| formula | space group | system | method | remark | result |
|---|---|---|---|---|---|
| Zn(HSeO3)2·4H2O | C2/c | - | ML-r2SCAN+U+rVV10 | without LO-TO splitting | highest optical phonon frequency at Γ 3526 cm-1 |
| a-Te64S36 (at.%) | - | - | ML-r2SCAN+rVV10 | a learned potential made the glass | gravimetric density 4.81 g/cm^3 |
| BaIn3 | Cmcm | (130)-oriented surface | ML-r2SCAN | - | vacuum work function 3.32 eV |
| hexagonal BaAl2O4 (0001) covered by monoclinic SrBi2O4 (100) | - | - | ML-r2SCAN+rVV10 with HSE06 band edges | - | valence-band offset (film minus the substrate) 0.95 eV |
| Sr5Mn3Mo2Pt2W3O30 | P-1 | at T = 300 K | ML-r2SCAN+U | - | isotope-pure lattice thermal conductivity (LTC) 3.3 W m⁻¹ K⁻¹ |
| ordered Hf0.5Zr0.5NiPdIn | P-4m2 | (201)-oriented surface | ML-r2SCAN | - | specific surface energy 1.68 J/m² |
| C6H2CaO4S | Pbcm | (120) surface, from the bulk band edges | ML-r2SCAN | - | IP 5.93 eV |
| TaN (100)/1L SnS contact | - | - | ML-r2SCAN+rVV10 | - | unrelaxed interfacial cleavage energy 2.64 J/m² |
| LiCu3W4O16 | P1 | - | ML-HSE06 | - | predicted band gap 1.47 eV |
| amorphous Si30Ti29Sc26Sr15 oxide | - | - | an ML model of a learned potential | - | specific mass 3.57 g/cm^3 |
| ZrNi2Pt | Cmcm | - | ML-r2SCAN | - | Drude plasma frequency 2.53 eV |
| MgB2S4 | I-4 | - | ML-r2SCAN+rVV10, without spin-orbit coupling, over all directions | - | electron band mass 0.52 mₑ |